Surrogate-model predictions for known or invented materials (not simulated directly):

ML-r²SCAN+rVV10 run on In2WSe7 (space group P-1) finished: estimated smallest direct gap = 0.8 eV
ML-HSE06 run on CsMgCrF6 (space group P312) finished: estimated smallest direct gap = 5.9 eV
ML-r²SCAN+rVV10 run on PbTi(BO3)2 (space group R-3) finished: estimated smallest direct gap = 3.0 eV
ML-HSE06 run on Tl2TcI6 (space group R-3) finished: estimated smallest direct gap = 1.7 eV
ML-r²SCAN+rVV10 run on BaZrS3 (space group Pnma) finished: estimated smallest direct gap = 1.2 eV
ML-r²SCAN run on Li4PaN3 (space group Ibca) finished: estimated smallest direct gap = 2.2 eV
ML-HSE06 run on C7H5NTeSe (space group P21/c) finished: estimated smallest direct gap = 2.5 eV
ML-r²SCAN run on SrMgSi2O6 (space group C2/c) finished: estimated smallest direct gap = 5.7 eV